Estimates, from a fitted model

For each compound: ML-estimated Debye temperature θ_D [kelvin]; ML-estimated formation enthalpy [eV per atom]; ML-estimated thermal conductivity [W/(m K)]; ML-estimated volume per atom [Å³ per atom]; ML-estimated maximum zone-centre phonon frequency [cm-1]
Nb₂₀.₄Ru₅.₇As₀.₁₅₆Ge₃.₇₄₄ (space group P4₂/mnm, tetragonal): 410 -0.35 13.3 16.58 300
YPd2Mg: 230 -0.79 33.1 18.80 230
Ta₀.₉₃V₀.₀₇: 250 -0.01 35.6 17.79 220
Cu₀.₂₂Pd₀.₇₈: 290 -0.06 74 14.18 220
Ni₃Tl₂: 230 0.03 14.1 15.76 250
Bi₁₄Fe₃: 130 0.08 3.45 28.1 150
GeMoRe (space group P6̄2m, hexagonal): 340 -0.14 11.0 14.79 290
La10Se19: 250 -1.98 1.41 26.0 210
CoGaP: 430 -0.55 13.6 13.56 400
ErNi₂.₃Ru₀.₇: 310 -0.38 14.3 14.61 280
OsPd₂Si: 270 -0.39 15.3 13.81 330
Ir₀.₉Sb₀.₈₄S₀.₁₅Se₀.₈₅: 300 -0.53 6.2 19.45 300
In₂Ni: 270 -0.20 101 18.86 190
BiFeNb₂P₂Zr₂: 360 -0.84 5.1 17.39 390
AgYb₂: 140 -0.25 20.0 30.0 120
BaZn2N2: 360 -0.46 3.63 15.41 510
CeErGe3: 260 -0.81 9.6 21.8 240
Zr₂Ni₀.₄₆Fe₀.₅₄: 240 -0.28 6.4 18.80 220
AsErNi₄: 340 -0.56 16.3 13.66 300
IrC6: 540 0.24 45.5 9.25 1600
CoSb₄: 270 -0.09 7.2 23.8 240
NiSiTa: 410 -0.65 10.1 13.33 440
AgCaCd: 210 -0.30 51 24.4 180
La₃O₇Ta (space group C222₁, orthorhombic): 400 -3.68 1.35 14.98 810
Nb₀.₈₄Ti₀.₁₆ (space group Im3̄m, cubic): 270 -0.04 24.2 17.95 220
CaPt2S2 (space group I4/mmm): 230 -0.94 13.3 18.66 390
S₃Sb₄: 200 -0.21 0.96 25.9 280
Yb3Pd20As6: 220 -0.63 14.5 15.78 250
CNRe₂Y: 380 -0.59 14.3 13.34 890
AgCu₄Sm (space group F4̄3m, cubic): 270 -0.20 26.1 15.43 260
NaTi6Sb2O5: 400 -2.21 2.48 13.94 560
Ge₂LaTa₂: 280 -0.59 10.8 20.3 250